These calculated values have been blurred a little, so none is exact.

The binding energy (positive if they attract) (C_Al(+1) + La_Al(0) → C_Al–La_Al(+1)) obtained with approximate PBE0 for the (C_Al–La_Al) defect complex in α-aluminum(III) oxide (R3̄c, No. 167) is about 0.59 eV.
Using approximate HSE06 hybrid DFT, we find that the binding energy (positive if they attract) (C_i(+1) + H_i(-1) → C_i–H_i(0)) for interstitial C next to interstitial H in 4H-SiC (P63mc) is about 3.06 eV.
Note on interstitial O next to interstitial O in α-Al2O3 (R-3c): binding energy (positive if they attract) (O_i(0) + O_i(+1) → O_i–O_i(+1)) with approximate HSE06 hybrid DFT is about 0.52 eV.
With approximate r2SCAN meta-GGA, the binding energy (positive if they attract) (Sn_In(+1) + v_Ga(0) → Sn_In–v_Ga(+1)) for the (Sn_In–V_Ga) defect complex in indium gallium zinc oxide (InGaZnO₄) (P2/m, No. 10, modeled as an ordered alloy) (remark: the host may rearrange around Sn_In–v_Ga(+1); the host may rearrange around v_Ga(0); v_Ga can rearrange into a lower defect) is 0.0 eV.
Using approximate PBE0, we find that the binding energy (positive if they attract) (Ca_Al(+1) + Ge_Al(+1) → Ca_Al–Ge_Al(+2)) for the (Ca_Al–Ge_Al) defect complex in alpha-aluminum(III) oxide is 0.34 eV.
Going by approximate HSE06 hybrid DFT, the binding energy (positive if they attract) (Sr_Hf(-2) + Ti_Hf(0) → Sr_Hf–Ti_Hf(-2)) for Sr on Hf's site next to Ti on Hf's site in HfZrO4 (Pc, an ordered alloy) should be about 0.4 eV.
For the (Ge_Si–Ge_Si) defect complex in β-trisilicon tetranitride (remark: Ge_Si–Ge_Si(-4) has rearranged away from the named sites; Ge_Si–Ge_Si(-4) may not be converged; some electrons of Ge_Si–Ge_Si(-4) may be the host's own), the approximate PBE0 binding energy (positive if they attract) (Ge_Si(-2) + Ge_Si(-2) → Ge_Si–Ge_Si(-4)) is -1.18 eV.
In approximate HSE06 hybrid DFT, the binding energy (positive if they attract) (B_C(0) + H_i(+1) → B_C–H_i(+1)) associated with the (B_C–Hᵢ) defect complex in 3C-carborundum is about 0.86 eV.
The approximate HSE06 hybrid DFT data give the binding energy (positive if they attract) (Ge_Ga(+1) + O_i(0) → Ge_Ga–O_i(+1)) for the (Ge_Ga–Oᵢ) defect complex in monoclinic gallium sesquioxide as about 0.37 eV.
We report the approximate r2SCAN meta-GGA binding energy (positive if they attract) (Ag_Zn(0) + v_Zn(-1) → Ag_Zn–v_Zn(-1)) for the (Ag_Zn–V_Zn) defect complex in zincite (zinc monoxide) as about 0.37 eV.
In the case of the (N_O–Sn_Ga) defect complex in indium gallium zinc oxide (InGaZnO₄) (P2/m, No. 10, modeled as an ordered alloy), the binding energy (positive if they attract) (N_O(-1) + Sn_Ga(+1) → N_O–Sn_Ga(0)) from approximate PBE0 is 0.99 eV.
Estimated binding energy (positive if they attract) (C_Al(+1) + v_O(0) → C_Al–v_O(+1)) for the (C_Al–V_O) defect complex in α-aluminum(III) oxide (remark: C_Al–v_O can rearrange into a lower defect) (approximate PBE0): about 2.02 eV.
The approximate HSE06 hybrid DFT data give the binding energy (positive if they attract) (Fermi level at the host's own trapped hole's level) for the (Mg_Hf–Zr_Hf) defect complex in monoclinic hafnium(IV) oxide (P2₁/c, No. 14) (remark: the host may rearrange around Mg_Hf–Zr_Hf(+1); a lower state of Mg_Hf–Zr_Hf(+1) may be missing; the host may rearrange around Mg_Hf(+2)) as 0.10 eV.
The binding energy (positive if they attract) (Fermi level at mid-gap) for the (C_O–C_O) defect complex in α-aluminum(III) oxide (R3̄c, No. 167) (remark: a level of C_O–C_O may be missing), according to approximate HSE06 hybrid DFT, is about 3.1 eV.
The approximate HSE06 hybrid DFT value of the binding energy (positive if they attract) (W_Hf(+2) + Zr_Hf(0) → W_Hf–Zr_Hf(+2)) for the (W_Hf–Zr_Hf) defect complex in monoclinic hafnium(IV) oxide (P2₁/c, No. 14) is -0.3 eV.
Turning to Mg on Al's site next to Mg on Al's site in wurtzite AlN (P63mc), the approximate HSE06 hybrid DFT binding energy (positive if they attract) (Mg_Al(0) + Mg_Al(0) → Mg_Al–Mg_Al(0)) amounts to -0.30 eV.
The binding energy (positive if they attract) (Mg_Hf(-2) + W_Hf(-3) → Mg_Hf–W_Hf(-5)) for Mg on Hf's site next to W on Hf's site in HfZrO4 (Pc, an ordered alloy) (remark: some electrons of Mg_Hf–W_Hf(-5) may be the host's own; Mg_Hf–W_Hf(-5) may not be converged; some electrons of W_Hf(-3) may be the host's own), according to approximate r2SCAN meta-GGA, is about -0.7 eV.
